Machine-learning estimates (not first-principles results).

interface of β-(AlxGa1−x)2O3 (x = 0.625) with β-(AlxIn1−x)2O3 (x = 0.75) on a (−201) β-Al0.5Ga1.5O3 substrate | an ML model of a dielectric-dependent hybrid with spin–orbit coupling (remark: this method failed a lab check) | conduction band lineup (second layer measured from the first layer): -0.12 eV
interface of LaxY1−xScO3 (x = 0.5) with BaxCa1−xHfO3 (x = 0.5) on a (001) KTa0.75Nb0.25O3 substrate | an ML model of a dielectric-dependent hybrid with spin–orbit coupling (remark: this method failed a lab check) | conduction band lineup (second layer measured from the first layer): -0.85 eV
interface of BaxPb1−xTiO3 (x = 0.5) with SrZrO3 on a (001) SrTiO3 substrate | an ML model of a dielectric-dependent hybrid with spin–orbit coupling (remark: this method failed a lab check) | conduction band lineup (second layer measured from the first layer): 1.94 eV
interface of β-(AlxGa1−x)2O3 (x = 0.625) with β-(InxGa1−x)2O3 (x = 0.125) on a (001) β-Ga2O3 substrate | an ML model of a dielectric-dependent hybrid with spin–orbit coupling (remark: this method failed a lab check) | conduction band lineup (second layer measured from the first layer): -1.26 eV
BaSn0.5Ge0.5O3/PbTiO3 on CaSnO3(001) | an ML model of a dielectric-dependent hybrid with spin–orbit coupling (remark: this method failed a lab check) | conduction band lineup (second layer measured from the first layer): 1.52 eV
SrSn0.25Ti0.75O3/YScO3 on BiAl0.25Sc0.75O3(001) | an ML model of a dielectric-dependent hybrid with spin–orbit coupling (remark: this method failed a lab check) | conduction band lineup (second layer measured from the first layer): 2.95 eV
interface of NaTaO3 with LaAlO3 on a (001) SrTiO3 substrate | an ML model of a dielectric-dependent hybrid with spin–orbit coupling (remark: this method failed a lab check) | conduction band lineup (second layer measured from the first layer): 1.27 eV
interface of PbHfxSn1−xO3 (x = 0.25) with BaTiO3 on a (001) BiScO3 substrate | an ML model of a dielectric-dependent hybrid with spin–orbit coupling (remark: this method failed a lab check) | conduction band lineup (second layer measured from the first layer): -0.64 eV
interface of YxBi1−xInO3 (x = 0.5) with PbTiO3 on a (001) CaHfO3 substrate | an ML model of a dielectric-dependent hybrid with spin–orbit coupling (remark: this method failed a lab check) | conduction band lineup (second layer measured from the first layer): -1.60 eV
interface of KTaO3 with SrZrxHf1−xO3 (x = 0.75) on a (001) KTaO3 substrate | an ML model of a dielectric-dependent hybrid with spin–orbit coupling (remark: this method failed a lab check) | conduction band lineup (second layer measured from the first layer): 2.00 eV
Sr0.5Ca0.5TiO3/La0.5Y0.5Sc0.5In0.5O3 on SrTiO3(001) | an ML model of a dielectric-dependent hybrid with spin–orbit coupling (remark: this method failed a lab check) | conduction band lineup (second layer measured from the first layer): 2.78 eV
interface of β-(AlxGa1−x)2O3 (x = 0.75) with β-(AlxGa1−x)2O3 (x = 0.625) on a (−201) β-Ga2O3 substrate | an ML model of a dielectric-dependent hybrid with spin–orbit coupling (remark: this method failed a lab check) | conduction band lineup (second layer measured from the first layer): -0.18 eV
interface of SrHfO3 with KNbO3 on a (001) PbTi0.5Ge0.5O3 substrate | an ML model of a dielectric-dependent hybrid with spin–orbit coupling (remark: this method failed a lab check) | conduction band lineup (second layer measured from the first layer): -3.11 eV
interface of LaAlxGa1−xO3 (x = 0.5) with KTaxNb1−xO3 (x = 0.5) on a (001) La0.5Y0.5Al0.25Lu0.75O3 substrate | an ML model of a dielectric-dependent hybrid with spin–orbit coupling (remark: this method failed a lab check) | conduction band lineup (second layer measured from the first layer): -2.11 eV
interface of LaAlxSc1−xO3 (x = 0.75) with CaSnO3 on a (001) PbTiO3 substrate | an ML model of a dielectric-dependent hybrid with spin–orbit coupling (remark: this method failed a lab check) | conduction band lineup (second layer measured from the first layer): -1.78 eV
interface of β-Al0.5In0.25Ga1.25O3 with β-AlxIn1−xGaO3 (x = 0.75) on a (001) β-Al1.5In0.25Ga0.25O3 substrate | an ML model of a dielectric-dependent hybrid with spin–orbit coupling (remark: this method failed a lab check) | conduction band lineup (second layer measured from the first layer): 0.26 eV
Y0.5Bi0.5Al0.25In0.75O3/YInO3 on PbZrO3(001) | an ML model of a dielectric-dependent hybrid with spin–orbit coupling (remark: this method failed a lab check) | conduction band lineup (second layer measured from the first layer): 0.03 eV
β-Al0.75Ga1.25O3/β-Al1.5In0.5O3 on β-Al0.5Ga1.5O3(−201) | an ML model of a dielectric-dependent hybrid with spin–orbit coupling (remark: this method failed a lab check) | conduction band lineup (second layer measured from the first layer): 0.35 eV
interface of β-(AlxGa1−x)2O3 (x = 0.75) with β-AlGaO3 on a (001) β-Ga2O3 substrate | an ML model of a dielectric-dependent hybrid with spin–orbit coupling (remark: this method failed a lab check) | conduction band lineup (second layer measured from the first layer): -0.37 eV
interface of KNbO3 with SrHfO3 on a (001) PbSnO3 substrate | an ML model of a dielectric-dependent hybrid with spin–orbit coupling (remark: this method failed a lab check) | conduction band lineup (second layer measured from the first layer): 3.01 eV
interface of CaxPb1−xHfO3 (x = 0.5) with Y0.5Bi0.5Sc0.75Lu0.25O3 on a (001) BiSc0.75In0.25O3 substrate | an ML model of a dielectric-dependent hybrid with spin–orbit coupling (remark: this method failed a lab check) | conduction band lineup (second layer measured from the first layer): -0.39 eV
interface of CaZrxHf1−xO3 (x = 0.75) with CaTiO3 on a (001) SrHf0.5Ti0.5O3 substrate | an ML model of a dielectric-dependent hybrid with spin–orbit coupling (remark: this method failed a lab check) | conduction band lineup (second layer measured from the first layer): -1.97 eV
β-Al1.25Ga0.75O3/β-Al0.75Ga1.25O3 on β-Al0.5In0.25Ga1.25O3(−201) | an ML model of a dielectric-dependent hybrid with spin–orbit coupling (remark: this method failed a lab check) | conduction band lineup (second layer measured from the first layer): -0.44 eV
Ba0.5Pb0.5SnO3/YInO3 on BaSnO3(001) | an ML model of a dielectric-dependent hybrid with spin–orbit coupling (remark: this method failed a lab check) | conduction band lineup (second layer measured from the first layer): 1.74 eV
interface of K0.5Na0.5Ta0.75Sb0.25O3 with BaxSr1−xTiO3 (x = 0.5) on a (001) Ba0.5Pb0.5TiO3 substrate | an ML model of a dielectric-dependent hybrid with spin–orbit coupling (remark: this method failed a lab check) | conduction band lineup (second layer measured from the first layer): -0.35 eV
interface of β-Al0.25In0.5Ga1.25O3 with β-(AlxIn1−x)2O3 (x = 0.75) on a (−201) β-Ga2O3 substrate | an ML model of a dielectric-dependent hybrid with spin–orbit coupling (remark: this method failed a lab check) | conduction band lineup (second layer measured from the first layer): 1.04 eV
interface of La0.5Bi0.5Al0.75Sc0.25O3 with LaAlxSc1−xO3 (x = 0.75) on a (001) KTa0.25Nb0.75O3 substrate | an ML model of a dielectric-dependent hybrid with spin–orbit coupling (remark: this method failed a lab check) | conduction band lineup (second layer measured from the first layer): 1.47 eV
interface of LaGaxSc1−xO3 (x = 0.75) with SrZrO3 on a (001) PbTiO3 substrate | an ML model of a dielectric-dependent hybrid with spin–orbit coupling (remark: this method failed a lab check) | conduction band lineup (second layer measured from the first layer): -1.00 eV
interface of β-Al0.5In0.25Ga1.25O3 with β-AlxIn1−xGaO3 (x = 0.75) on a (001) β-AlIn0.25Ga0.75O3 substrate | an ML model of a dielectric-dependent hybrid with spin–orbit coupling (remark: this method failed a lab check) | conduction band lineup (second layer measured from the first layer): 0.25 eV
interface of KxAg1−xTaO3 (x = 0.5) with SrxPb1−xSnO3 (x = 0.5) on a (001) BiScO3 substrate | an ML model of a dielectric-dependent hybrid with spin–orbit coupling (remark: this method failed a lab check) | conduction band lineup (second layer measured from the first layer): 0.07 eV
Sr0.5Pb0.5SnO3/BaSnO3 on BaHf0.75Ge0.25O3(001) | an ML model of a dielectric-dependent hybrid with spin–orbit coupling (remark: this method failed a lab check) | conduction band lineup (second layer measured from the first layer): -0.92 eV
interface of β-AlxIn1−xGaO3 (x = 0.5) with β-AlInxGa1−xO3 (x = 0.5) on a (001) β-In0.25Ga1.75O3 substrate | an ML model of a dielectric-dependent hybrid with spin–orbit coupling (remark: this method failed a lab check) | conduction band lineup (second layer measured from the first layer): 0.16 eV